| crystal | symmetry | method | result |
|---|---|---|---|
| CaSiP2 | #15 | an ML model of a calculation of effective masses (r²SCAN on HSE06's structure, without spin-orbit coupling) | average effective mass of holes 1.3 m₀ |
| Co2FeMnH4O8 | #2 | ML-r²SCAN+U | effective hole mass 5 m₀ |
| NbKOF2Cl2 | #5 | ML-r²SCAN+rVV10 | effective hole mass 5 m₀ |
| CoSrF4 | #88 | ML-r²SCAN+U | effective hole mass 35 m₀ |
| Cr3Ba2Rb6F18 | #2 | ML-r²SCAN+U | effective hole mass 48 m₀ |
| Rb3TeO3H3 | P-1 | ML-r2SCAN | effective hole mass 7 m₀ |
| NbNaO3 | #216 | ML-r²SCAN+rVV10, averaged at 300 K | average effective mass of holes 2.2 m₀ |
| CdC2N4H8S2Br2 | Pnma | ML-r²SCAN+rVV10 | effective hole mass 2.8 m₀ |
| SnGeBi8S14 | I-42m | ML-r2SCAN | effective hole mass 1.4 m₀ |
| SnRb3Te2S2 | #8 | ML-r²SCAN+rVV10 | effective hole mass 1.9 m₀ |
| RbTl2InBr4 | P1 | ML-r²SCAN+rVV10 | effective hole mass 0.6 m₀ |
| Y2AuFeO6 | R-3 | ML-r²SCAN+U | effective hole mass 1.5 m₀ |
| Cd5TeSe4 | #82 | ML-r²SCAN+rVV10 | effective hole mass 0.7 m₀ |
| Sr4SiP4 | #137 | ML-r²SCAN+rVV10 | effective hole mass 1.1 m₀ |
| Au2NpRb2Br4 | #12 | ML-r²SCAN+rVV10 | effective hole mass 1.3 m₀ |
| KPuO2(CO3) | P63/mmc | ML-r²SCAN+U | effective hole mass 32 m₀ |
| Sc2AgNaO4 | #10 | ML-r²SCAN+rVV10 | effective hole mass 1.7 m₀ |
| La3CoAlSe7 | P63 | ML-r2SCAN | effective hole mass 3.2 m₀ |
| MoSc3N5 | #13 | ML-r2SCAN | effective hole mass 0.9 m₀ |
| Ca2SiO4 | Fddd | ML-r2SCAN | effective hole mass 2.9 m₀ |
| YV3P6O24 | #146 | ML-r2SCAN | effective hole mass 13 m₀ |
| PuNa2RbO5 | #5 | ML-r2SCAN | effective hole mass 7 m₀ |
| Li2AlH5 | Cmcm | ML-r2SCAN | effective hole mass 1.0 m₀ |
| In2Na2TeS3 | #5 | ML-r²SCAN+rVV10 | effective hole mass 0.9 m₀ |